Properties predicted by machine learning for materials that may not exist (not calculations)

formula; space group; theory; remark; highest optical phonon frequency at Γ [1/cm]
Sr2BC3O5P3; R3; ML-HSE; without LO-TO splitting; 1567